Estimated by a model fitted to DFT

Q: What does ML-r²SCAN+rVV10 give for a film of LiH(100) (Fm-3m) on ZrO2(001) (P42/nmc)?
A: The work of separation is 0.7 J/m².

Task: estimate the ML-r²SCAN+rVV10 result for a film of Ta2AlC(0001) (P63/mmc) on CdS(0001)B (P63mc) (remark: this method failed a lab check: work of separation).
Answer: work of separation 3.6 J/m²